Approximate values from a learned model for known or invented materials.

ML-r²SCAN with HSE06 band edges run on FeB4 on AlP(001) (remark: this method failed a lab check) finished: electron barrier = 0.61 eV
ML-r²SCAN with HSE06 band edges run on YRh deposited on 4H-SiC(0001) (remark: this method failed a lab check) finished: electron barrier = 1.33 eV
ML-r²SCAN with HSE06 band edges run on VAu2 deposited on CdSe(0001) (remark: this method failed a lab check) finished: electron barrier = -0.12 eV
ML-r²SCAN with HSE06 band edges run on Nb3Ga deposited on Si(001) (remark: this method failed a lab check) finished: electron barrier = 0.31 eV